Estimated by a model fitted to DFT

ZnS (F-43m), Y migration by the interstitial mechanism, zinc-blende, charge +3; surrogate r2SCAN; migration barrier: 1.41 eV
HfO<sub>2</sub> (hafnium oxide) (Pca2<sub>1</sub>), Sr-Na pair (Sr<sub>Hf</sub>–Na<sub>i</sub>); ML-HSE06; pair binding energy (neutral defects, positive = bound): 4.79 eV
theta-Al<sub>2</sub>O<sub>3</sub>, C-Ga pair (C<sub>Al</sub>–Ga<sub>Al</sub>); ML-HSE06 (remark: shallow levels aren't counted); (+/0) defect level above the top of the valence band: 4.62 eV
Si, B-Ga pair (B<sub>Si</sub>–Ga<sub>Si</sub>); ML-predicted HSE06; pair binding energy (B<sub>Si</sub>′ + Ga<sub>Si</sub>′ + h⁺ → (B<sub>Si</sub>–Ga<sub>Si</sub>)′, positive = bound): -0.02 eV
baddeleyite (ZrO<sub>2</sub>), Ba-Ti pair (Ba<sub>Zr</sub>–Ti<sub>Zr</sub>); ML-estimated HSE06; pair binding energy (neutral defects, positive = bound): 1.01 eV
4H-SiC, Ga-Si pair (Ga<sub>C</sub>–Si<sub>C</sub>); surrogate HSE06; pair binding energy (Ga<sub>C</sub>′ + Si<sub>C</sub><sup>×</sup> → (Ga<sub>C</sub>–Si<sub>C</sub>)′, positive = bound): -0.15 eV
monoclinic Ga<sub>2</sub>O<sub>3</sub>, Na-Y pair (Na<sub>Ga</sub>–Y<sub>Ga</sub>); ML-predicted HSE06 (remark: shallow levels aren't counted); (0/-) defect level above the top of the valence band: 1.29 eV
GaN (gallium nitride), Ta-Cl pair (Ta<sub>Ga</sub>–Cl<sub>i</sub>); estimated HSE06; pair binding energy (Ta<sub>Ga</sub><sup>•</sup> + Cl<sub>i</sub><sup>×</sup> → (Ta<sub>Ga</sub>–Cl<sub>i</sub>)<sup>•</sup>, positive = bound): 1.35 eV
C (Fd-3m), v<sub>C</sub>-mediated S<sub>C</sub> diffusion, diamond-cubic, +1 charge state; ML-r2SCAN; migration barrier: 8 eV